ML-DFT-r2SCAN predicts that Hf4Al3 in P6/mmm has a ΔHf of -0.44 eV per atom.